cubic Be2Y [Fd-3m], interchange of one Be atom and one Y atom, charge: 0
functional: ML-r²SCAN
energy to exchange two nearby atoms: 2.93 eV

monoclinic Cr2Lu6O15Te3W2 [Cc], interchange of one Lu atom and one Te atom, charge: 0
functional: ML-r²SCAN
energy to exchange two nearby atoms: 5.04 eV